Machine-learning estimates (not simulated directly):

Crystal & Theory & Remark & Energy of formation per atom [eV/atom] \\
\hline
S35Se26Si21Ge18 glass & ML-r2SCAN+D3 & a learned potential made the glass & -0.39 \\
Te80Ge13Si7 glass & ML-r2SCAN+D3 & a learned potential made the glass & 0.08 \\
amorphous Ge38Si16Te32Se14 & ML-r2SCAN+D3 & a learned potential made the glass & 0.02 \\
S28Te25Si24Ge16Sb7 glass & ML-r2SCAN+D3 & a learned potential made the glass & -0.17 \\